Estimated by a model fitted to DFT

Si (Fd-3m), diffusion of interstitial Co, diamond-cubic, q = +3
functional: ML-predicted r2SCAN
migration barrier: 1.01 eV

TeZn (F-43m), diffusion of interstitial S, zinc-blende, q = 0
functional: ML-HSE06
migration barrier: 0.67 eV